Estimated by a model fitted to DFT

TiO2 in I41/amd, 0 state of Fe_Ti bound to a nearest-neighbour Ti vacancy, anatase by ML-predicted r2SCAN -> migration barrier 2.37 eV
LaAlO3 in R-3c, diffusing Au interstitials [+2], rhombohedral by ML-estimated r2SCAN -> migration barrier 1.86 eV
silicon, Pd on Si moving with a neighbouring V_Si with charge 0 by ML-predicted r2SCAN -> migration energy 1.22 eV
Y2O3 in Ia-3, vacancy-mediated As diffusion, bixbyite, on O's site, paired with a vacancy of O, charge +1 by ML-r2SCAN -> migration barrier 2.22 eV
LiTaO3 in R3c, Co migration by the interstitial mechanism, rhombohedral, charge +2 by ML-r2SCAN -> migration barrier 1.52 eV
zinc-blende GaP, F(P) diffusing via V(P) carrying total charge +3 by ML-r2SCAN -> migration barrier 2.37 eV
Cu2O in Pn-3m, Pd migration by the interstitial mechanism, cuprite, charge 0 by ML-estimated HSE06 -> migration energy 0.6 eV
ZrO2 in P21/c, Mo migration by the interstitial mechanism, monoclinic, charge +6 by estimated HSE06 -> migration barrier 2.21 eV